Surrogate-model predictions

We ran estimated r²SCAN+rVV10 on the silicon diselenide (110) [Ibam]/zinc germanium arsenide (100) [I-42d] interface and found that its ideal work of separation (W_sep) is 0.24 J/m^2.
When the potassium sulfide (110) [Fm-3m]/calcium fluoride (110) [Fm-3m] interface is calculated with estimated r²SCAN+rVV10, the ideal work of separation (W_sep) is 0.83 J/m^2.
We ran estimated r²SCAN+rVV10 on P63/mmc Ru(10-10) on P-6m2 TaN(10-10) and found that its ideal work of separation (W_sep) is 3.27 J/m^2.
When P6/mmm LaGa2(10-11) on P2/c Lu2WO6(001) is calculated with estimated r²SCAN+rVV10 (remark: this method failed a lab check: work of separation), the ideal work of separation (W_sep) is 1.42 J/m^2.